Output of a DFT surrogate for known or invented materials (not first-principles results).

## triclinic KLi$_{4}$Mn$_{4}$Tl$_{3}$Cl$_{16}$ (P$\bar{1}$, No. 2)
ML-r²SCAN+U results
m$_{h}$* along c: 8 mₑ

## rhombohedral Na$_{2}$TlInF$_{6}$ (R3, No. 146)
ML-r²SCAN+rVV10 results
m$_{h}$* along c: 5 mₑ

## tetragonal Zn$_{4}$PbO$_{5}$ (I4, No. 79)
ML-r2SCAN results
m$_{h}$* along c: 1.7 mₑ

## tetragonal Mn$_{7}$GeO$_{12}$ (P$\bar{4}$m2, No. 115)
ML-r²SCAN+U results
m$_{h}$* along c: 5 mₑ

## trigonal AcScMoO$_{6}$ (P312, No. 149)
ML-r2SCAN results
m$_{h}$* along c: 1.3 mₑ

## rhombohedral Na$_{3}$Tl$_{3}$ZrBr$_{8}$ (R$\bar{3}$m, No. 166)
ML-r²SCAN+U+rVV10 results
m$_{h}$* along c: 4 mₑ

## rhombohedral Ba$_{6}$BiFe(BO$_{3}$)$_{6}$ (R$\bar{3}$, No. 148)
ML-r²SCAN+U results
m$_{h}$* along c: 5 mₑ

## monoclinic Na$_{2}$ZrOS$_{2}$ (C2/m, No. 12)
ML-r2SCAN results
m$_{h}$* along c: 1.8 mₑ

## tetragonal CsTaN$_{2}$ (I$\bar{4}$2d, No. 122)
ML-r2SCAN results
m$_{h}$* along c: 1.3 mₑ

## melilite-type Sm$_{2}$Be$_{2}$GeO$_{7}$
ML-r2SCAN results
m$_{h}$* along c: 8 mₑ

## tetragonal potassium hexachlorostannate(IV) (P4/mnc, No. 128)
ML-r²SCAN+rVV10 results
m$_{h}$* along c: 3 mₑ

## trigonal Ag$_{5}$MgNbO$_{6}$ (P$\bar{3}$1c, No. 163)
ML-r2SCAN results
m$_{h}$* along c: 1.7 mₑ

## orthorhombic Sc$_{3}$In$_{3}$Bi$_{2}$Te$_{12}$ (Cmc2$_{1}$, No. 36)
ML-r²SCAN+rVV10 results
m$_{h}$* along c: 1.3 mₑ

## rhombohedral Y$_{2}$TeS$_{2}$ (R3m, No. 160)
ML-r²SCAN+rVV10 results
m$_{h}$* along c: 1.1 mₑ

## monoclinic LiInSe$_{4}$O$_{10}$ (P2/c, No. 13)
ML-r²SCAN+U results
m$_{h}$* along c: 3 mₑ

## rhombohedral MgBi$_{2}$PdO$_{6}$ (R3, No. 146)
ML-r2SCAN results
m$_{h}$* along c: 3 mₑ

## orthorhombic MnAs$_{4}$O$_{12}$ (Pbcn, No. 60)
ML-r²SCAN+U results
m$_{h}$* along c: 11 mₑ

## triclinic NaZnGaSb$_{3}$F$_{15}$ (P$\bar{1}$, No. 2)
ML-r2SCAN results
m$_{h}$* along c: 5 mₑ

## orthorhombic Rb$_{4}$TlF$_{5}$ (Immm, No. 71)
ML-r²SCAN+rVV10 results
m$_{h}$* along c: 5 mₑ

## RhAsSe (Pca21)
ML-r2SCAN results
m$_{h}$* along c: 0.6 mₑ

## trigonal Hg$_{3}$NiPa$_{2}$O$_{9}$ (P$\bar{3}$m1, No. 164)
ML-r2SCAN results
m$_{h}$* along c: 3 mₑ

## trigonal BaCrNbO$_{6}$ (P312, No. 149)
ML-r²SCAN+U results
m$_{h}$* along c: 6 mₑ

## LaAlS3 (Cmc21)
ML-r²SCAN+rVV10 results
m$_{h}$* along c: 1.3 mₑ

## Be4In2Si3N2O8 (Cmc21)
ML-r2SCAN results
m$_{h}$* along c: 2.0 mₑ